# Neural-network predictions for real and hypothetical materials (not calculations)

When a missing F atom in BaH6F8 (P-62c, No. 190) (optimal growth conditions for forming the defect) is calculated with ML-r²SCAN with HSE06 band edges (remark: further charges may be stable), the formation energy for EF in the middle of the band gap is 0.9 eV.